Surrogate-model predictions

[ML-estimated r2SCAN+rVV10] I4/mcm Mo2B(211) on Fm-3m Rh(110): work of separation per unit area = 5.36 J m-2
[ML-estimated r2SCAN+rVV10] P-3m1 Sc2C(01-11) on Pm-3m LaPb3(111): work of separation per unit area = 1.86 J m-2
[ML-estimated r2SCAN+rVV10] CoGe2(110) [Cmce] on BaPdS2(110) [Cmcm] (remark: this method failed a lab check: work of separation): work of separation per unit area = 1.31 J m-2
[ML-estimated r2SCAN+rVV10] Zr(0001) [P6_3/mmc] on XeF4(10-2) [P2_1/c] (remark: this method failed a lab check: work of separation): work of separation per unit area = 9.62 J m-2
[ML-estimated r2SCAN+rVV10] Th(110) [Fm-3m] on YPO4(110) [I4_1/amd] (remark: this method failed a lab check: work of separation): work of separation per unit area = 1.05 J m-2
[ML-estimated r2SCAN+rVV10] GaN(100) [F-43m] on BiF3(010) [Pnma]: work of separation per unit area = 2.69 J m-2
[ML-estimated r2SCAN+rVV10] TiSi(210) [Pnma] on TaON(100) [P2_1/c] (remark: this method failed a lab check: work of separation): work of separation per unit area = 1.79 J m-2
[ML-estimated r2SCAN+rVV10] YPd3(110) [Pm-3m] on InGaO3(11-20) [P6_3/mmc] (remark: this method failed a lab check: work of separation): work of separation per unit area = 2.55 J m-2
[ML-estimated r2SCAN+rVV10] Nb(110) on HfSi2(101) (C49 structure) (remark: this method has passed no lab check, and failed one on pairs that react): interface separation energy = 3.86 J m-2
[ML-estimated r2SCAN+rVV10] LaCuO3(10-14) [R-3c] on AlInP2(100) [P-4m2] [zincblende (110)] (remark: this method failed a lab check: work of separation): work of separation per unit area = 3 J m-2
[ML-estimated r2SCAN+rVV10] Pd(111)/MoSi2(001) stack (remark: this method has passed no lab check, and failed one on pairs that react): interface separation energy = 4.87 J m-2
[ML-estimated r2SCAN+rVV10] TiAl(101) on Ta-ended TaN(0001) (tungsten carbide structure) (remark: this method has passed no lab check, and failed one on pairs that react): interface separation energy = 4.72 J m-2
[ML-estimated r2SCAN+rVV10] Ti3AlN(100) [Pm-3m] on SrBi2O4(100) [C2/m] (remark: this method failed a lab check: work of separation): work of separation per unit area = 0.75 J m-2
[ML-estimated r2SCAN+rVV10] Bi2Te3(0001) [R-3m] on AgGaTe2(101) [I-42d]: work of separation per unit area = 0.24 J m-2
[ML-estimated r2SCAN+rVV10] TiAl(101)/NbSi2(0001) stack (remark: this method has passed no lab check, and failed one on pairs that react): interface separation energy = 4.11 J m-2
[ML-estimated r2SCAN+rVV10] SnS(100) [Pnma] on YTaO4(001) [P2/c]: work of separation per unit area = 0.36 J m-2